Machine-learning estimates, not calculations

Compound  Method  Remark  Work of separation W_sep [J m⁻²]
LuMg(100) [Pm-3m]/Nb3Te(111) [Pm-3n] junction  ML-r²SCAN+rVV10  -  3.1
NbRu(111) [P4/mmm]/YZn(110) [Pm-3m] junction  ML-r²SCAN+rVV10  -  3.62
NiMnSb(111) [F-43m]/InSe(0001) [R3m] junction  ML-r²SCAN+rVV10  this method failed a lab check: work of separation  1.46
Ti3AlC2(0001) [P63/mmc]/As2Te3(100) [C2/m] junction  ML-r²SCAN+rVV10  this method failed a lab check: work of separation  3.16
P4/mmm TaRu(101) on I-42m Cu2CdGeTe4(110)  ML-r²SCAN+rVV10  this method failed a lab check: work of separation  2.39
RuB2(110) [Pmmn]/SnF4(001) [I4/mmm] junction  ML-r²SCAN+rVV10  this method failed a lab check: work of separation  0.81
SrCl2(111) [Fm-3m]/CdS(110) [F-43m] junction  ML-r²SCAN+rVV10  -  0.36
Cd(0001) coating on TaN(10−11) (ε-TaN type)  ML-r²SCAN+rVV10  this method has passed no lab check, and failed one on pairs that react  1.6
Fm-3m VN(100) on Ibam SiS2(010)  ML-r²SCAN+rVV10  this method failed a lab check: work of separation  0.35
HoRh(110) [Pm-3m]/Ag2SO4(011) [Fddd] junction  ML-r²SCAN+rVV10  this method failed a lab check: work of separation  2.54
P-3m1 PtTe2(0001) on Pm-3m PrMg(110)  ML-r²SCAN+rVV10  -  1.57
RbN3(112) [I4/mcm]/PtAs2(110) [Pa-3] junction  ML-r²SCAN+rVV10  -  0.62
TiTc(110) [Pm-3m]/K2S(110) [Fm-3m] junction  ML-r²SCAN+rVV10  this method failed a lab check: work of separation  1.05
Ag3Sn(021) [Pmmn]/PtTe(0001) [R-3m] junction  ML-r²SCAN+rVV10  -  0.87
Nb5Ge3(101) [I4/mcm]/Cu(111) [Fm-3m] junction  ML-r²SCAN+rVV10  -  3.05
P6/mmm YB2(11-20) on Pa-3 CoS2(100)  ML-r²SCAN+rVV10  -  3.02
ThNiSn(110) [F-43m]/BaTiO3(110) [P4mm] junction  ML-r²SCAN+rVV10  -  1.66
Fm-3m K2S(110) on R-3c Cr2O3(01-12)  ML-r²SCAN+rVV10  -  0.89
NbP(101) [I41md]/Ta2AlC(0001) [P63/mmc] junction  ML-r²SCAN+rVV10  -  4.84
Cr3C2(001) [Pnma]/SrNbO3(010) [Pnma] junction  ML-r²SCAN+rVV10  -  3.54
Ag3AsS4(010) [Pmn21]/RbNdSe2(0001) [R-3m] junction  ML-r²SCAN+rVV10  -  0.34
Pd(111) on In2O3(0001) (corundum structure)  ML-r²SCAN+rVV10  this method failed a lab check: a work of adhesion's change between two substrates  1.44
Pb(001) on BaO-ended BaTiO3(001) (cubic perovskite structure)  ML-r²SCAN+rVV10  this method failed a lab check: a work of adhesion's change between two substrates  0.4
P63/mmc Ti3Al(10-10) on Pnnm CaBr2(100)  ML-r²SCAN+rVV10  this method failed a lab check: work of separation  0.82
Ta(110) coating on rock salt-type KCl(110)  ML-r²SCAN+rVV10  this method failed a lab check: a work of adhesion's change between two substrates  0.6
WC(10-11) [P-6m2]/MoP(10-11) [P-6m2] junction  ML-r²SCAN+rVV10  -  4.2
LaMg2(100) [Fd-3m]/ZrN(100) [Fm-3m] junction  ML-r²SCAN+rVV10  -  1.8
Pt2Si(112) [I4/mmm]/Sr2TiO4(110) [I4/mmm] junction  ML-r²SCAN+rVV10  this method failed a lab check: work of separation  1.17
NdSe(100) [Fm-3m]/Se(10-10) [P3121] junction  ML-r²SCAN+rVV10  this method failed a lab check: work of separation  1.54
ZrOS(100) [P213]/SrBi2Ta2O9(100) [Cmc21] junction  ML-r²SCAN+rVV10  -  2.23
Fe(110) coating on rhenium diboride-type ReB2(11−20)  ML-r²SCAN+rVV10  this method has passed no lab check, and failed one on pairs that react  4.84
Pbcn W2C(010) on Fm-3m Pb(100)  ML-r²SCAN+rVV10  -  2.29